A fitted model's guesses for known or invented materials (not first-principles results).

[ML-r2SCAN meta-GGA] MoCrSe (space group P-62m, hexagonal): magnetisation = 0.065 T